Estimated by a model fitted to DFT

ML-HSE06 run on cubic GaAs, Re at the Ga position adjacent to an interstitial H atom (remark: shallow levels aren't counted) finished: (+/0) charge transition level above the VBM = 0.88 eV